Estimated by a model fitted to DFT

Compound, Theory, Remark, Result
Pnma GeSe(100) on P63/mmc BaAgP(0001), ML-estimated r2SCAN+rVV10, -, work of interfacial separation 0.68 J/m2
tetragonal FePt(101) grown on orthorhombic BaGeO₃(001), ML-estimated r2SCAN+rVV10, this method failed a lab check: work of separation, work of interfacial separation 0.84 J/m2
P4/nmm LaCuOS(001) on P63/mmc SrCuAs(10-10), ML-estimated r2SCAN+rVV10, -, work of interfacial separation 1.38 J/m2
cubic VN(100) grown on cubic Pt(110), ML-estimated r2SCAN+rVV10, -, work of interfacial separation 2.71 J/m2
Pm-3n W(100) on Pm-3n Nb3Pt(110), ML-estimated r2SCAN+rVV10, -, work of interfacial separation 5.41 J/m2
cubic NbC(100) grown on orthorhombic SrCO₃(101), ML-estimated r2SCAN+rVV10, this method failed a lab check: work of separation, work of interfacial separation 0.62 J/m2
trigonal MgI₂(0001) grown on tetragonal CoF₂(101), ML-estimated r2SCAN+rVV10, -, work of interfacial separation 0.27 J/m2
Pnma Pt2Ge3(100) on Fm-3m Na2S(111), ML-estimated r2SCAN+rVV10, this method failed a lab check: work of separation, work of interfacial separation 0.66 J/m2
Fm-3m K2Se(111) on Cmce KO(111), ML-estimated r2SCAN+rVV10, -, work of interfacial separation 0.39 J/m2
Ca(001) bonded to Ti-terminated Ti₂AlC(0001), ML-estimated r2SCAN+rVV10, "this method has passed no lab check, and failed one on pairs that react", work of separation (WoS) 2.06 J/m2
Fm-3m Au(110) on I-4 ZnGa2Te4(001), ML-estimated r2SCAN+rVV10, this method failed a lab check: work of separation, work of interfacial separation 1.46 J/m2
R32 Ni3Se2(10-11) on Fm-3m Al(111), ML-estimated r2SCAN+rVV10, -, work of interfacial separation 1.46 J/m2
triclinic In₄Sn₃O₁₂(001) grown on cubic Li₃Sb(111), ML-estimated r2SCAN+rVV10, -, work of interfacial separation 1.86 J/m2
orthorhombic Ru₅Si₃(010) grown on tetragonal Ag₂ZnSnS₄(001), ML-estimated r2SCAN+rVV10, this method failed a lab check: work of separation, work of interfacial separation 1.54 J/m2
cubic LaPd₃(100) grown on cubic HfN(100), ML-estimated r2SCAN+rVV10, -, work of interfacial separation 3 J/m2
cubic Mo₃Si(110) grown on TaN(10-10) [P-6m2], ML-estimated r2SCAN+rVV10, -, work of interfacial separation 3.28 J/m2
P6322 BaAl2O4(10-10) on P63mc BeO(10-10), ML-estimated r2SCAN+rVV10, -, work of interfacial separation 1.59 J/m2
F-43m NiMnSb(111) on R-3m PdCoO2(01-15), ML-estimated r2SCAN+rVV10, -, work of interfacial separation 3.89 J/m2
cubic ZrRh₃(111) grown on hexagonal GaS(0001), ML-estimated r2SCAN+rVV10, this method failed a lab check: work of separation, work of interfacial separation 1.35 J/m2
tetragonal RuO₂(110) grown on cubic BaTe(100), ML-estimated r2SCAN+rVV10, this method failed a lab check: work of separation, work of interfacial separation 1.19 J/m2
cubic Co(111) grown on tetragonal Bi₂O₂Se(112), ML-estimated r2SCAN+rVV10, this method failed a lab check: work of separation, work of interfacial separation 1.52 J/m2
RuAl(110) bonded to TiSi(110), ML-estimated r2SCAN+rVV10, "this method has passed no lab check, and failed one on pairs that react", work of separation (WoS) 3.57 J/m2
hexagonal Pt₂Si₃(0001) grown on cubic ZrMo₂(111), ML-estimated r2SCAN+rVV10, -, work of interfacial separation 4.36 J/m2
cubic VN(100) grown on HfO₂(010) [Pbca], ML-estimated r2SCAN+rVV10, this method failed a lab check: work of separation, work of interfacial separation 1.35 J/m2